Approximate values from a learned model (not simulated directly):

crystal & space group & method & result \\
\hline
Mg3Sn2Ga & Cmcm & ML-DFT (r2SCAN) & optical absorption per unit volume of a small spherical particle in water between 700 and 1350 nm 2.6 μm²/μm³ \\
Ca2O8Pd3 & P1 & ML-DFT (r2SCAN) & density of states effective mass of holes 6 m_e \\
CaCoF4 & P-42m & ML-r²SCAN+U shifted to the HSE06 gap & refractive index n (λ = 589 nm) 1.5 \\
As4Ir2Si4Ti3V & P1 & ML-DFT (r2SCAN) & interband part of Im ε(ω) at a photon energy of 3 eV 19 \\